Approximate values: calculated results with some random noise added.

As for Mo migration by the interstitial mechanism in GaAs (F-43m, zinc-blende, charge +2, unpaired electrons: 2) (remark: If the spin changes on the way, to 4 unpaired electrons, the barrier in r2SCAN could be as low as 1.17 eV; If the spin changes on the way, to 4 unpaired electrons, the barrier in HSE06 could be as low as 1.20 eV), the migration barrier (in all three dimensions) with approximate DFT (r2SCAN) comes out at about 1.7 eV.
With approximate r²SCAN+rVV10, the work of separation for rock salt-structured NaCl(110) with an Y(0001) overlayer (remark: this method failed a lab check: a work of adhesion's change between two substrates) is 0.19 J/m².
Within approximate hybrid DFT (HSE06), the binding energy (positive if they attract) (H_i(+1) + O_i(+1) → H_i–O_i(+2)) for interstitial H next to interstitial O in α-Al2O3 (R-3c) comes to -0.11 eV.
Approximate dielectric-dependent hybrid with spin–orbit coupling predicts the electron barrier from the first layer into the second for the β-Al₁.₂₅Ga₀.₇₅O₃/β-Al₀.₇₅Ga₁.₂₅O₃ heterojunction, pseudomorphic on β-Al₁.₂₅In₀.₂₅Ga₀.₅O₃(−201) to be about -0.72 eV.
Here the shift of the electron barrier for the tin dopant replacing silicon at site 2 of plane 1, next to 1 Ti, 2 Ge and 2 Si atoms, at the interface between Si₀.₅Ge₀.₅ and amorphous Ti₀.₃₃(Si,Ge)0.67 (sample 2) is given by approximate r²SCAN (Ansatz, unrelaxed, k points: 2, spin orbit: False) as 0.0 eV.
System: vacancy-mediated hafnium diffusion on the zirconium sublattice in monoclinic ZrO₂ (-4 charge state); functional: approximate DFT (r2SCAN); migration barrier (along [0 0 1]): about 2.5 eV.
With the approximate r²SCAN+rVV10 functional, the work of separation for P4/nmm AgLaOS(001) on Pnma SrZrO3(010) works out to 2.02 J/m².
The entry for a solid solution of hydrogen in cobalt at a temperature of 550 K records the approximate DFT (r2SCAN) segregation energy at the deepest site as about 0.01 eV.
Approximate hybrid DFT (HSE06) binding energy (positive if they attract) (between neutral defects) for Cd on Ga's site next to Cd on Ga's site in wurtzite GaN (P63mc): about 0.0 eV.
We consider the tin impurity occupying silicon site 1 in plane 4, surrounded by 4 Si, at an amorphous Ti₀.₅₀Si₀.₅₀ contact on silicon (sample 23), for which the approximate r²SCAN (VASP, relaxed) shift of the electron barrier is about -0.15 eV.
Note that the approximate r²SCAN+rVV10 with HSE06 band edges conduction offset (film less substrate) for the LaCuOS(001)/BaHBr(001) interface is about 0.8 eV.
The binding energy (positive if they attract) (between neutral defects) that approximate hybrid DFT (HSE06) assigns to a nearest-neighbor Naᵢ–In(Si) pair in Si is about 1.83 eV.
As for vacancy-mediated magnesium diffusion on the hafnium sublattice in monoclinic HfO₂ (-6 charge state) (remark: The guest and the vacancy have formal charges of one sign, so they may repel, and be kept together only by the definition), the migration barrier (along [0 0 1]) with approximate hybrid DFT (HSE06) comes out at about 2.14 eV.
The approximate DFT (r2SCAN) number for the segregation energy (from the interior of Si) of Se replacing Ge or Si at the interface between Ge and the Si(111) substrate (1.95×10¹⁴ per cm²) is about 0.04 eV.
Evaluating the solute-vacancy binding energy (positive if they attract) for vacancy-mediated tin diffusion on the tungsten sublattice in W with approximate DFT (r2SCAN) gives 0.9 eV.
For the shift of the band offsets (Si0.5Ge0.5 less Ge) of Sn_Ge or Sn_Si at the Si₀.₅Ge₀.₅/Ge(001) heterointerface (1.55×10¹⁴ per cm²) (remark: the alloy is an ordered stand-in), approximate hybrid DFT (HSE06) yields 0.01 eV.
